Estimates, from a fitted model

Columns: ML-estimated band gap energy [eV]; ML-estimated average volume per atom [Å³]; ML-estimated thermal conductivity κ [W/(m K)]
LaRhSe$_3$ [#62] 0.62 22.0 1.6
Hf0.13Ti0.87S2 0.79 19.59 3.9
LaMg3P3 [P63/mmc] 1.2 22.7 3.5
Bi$_2$Dy$_2$GeS$_7$ 1.6 23.5 0.67
AgBaBiTe$_3$ 0.59 33.3 0.45
Ga$_{0.9}$In$_{0.1}$P 2.2 20.8 24
Au0.99Zn0.01P 1.1 19.66 2.8
CsZn3.96Hg0.04In5Te12 1.6 33.4 1.0